Machine-learning estimates, not calculations

According to estimated r2SCAN+rVV10, tetragonal Mo$_5$Si$_3$(110) on top of cubic Mo$_3$Ge(100) has an interface separation energy of 4.04 J/m2.
According to estimated r2SCAN+rVV10, cubic YNiBi(110) on top of cubic ScPdSb(110) has an interface separation energy of 2.98 J/m2.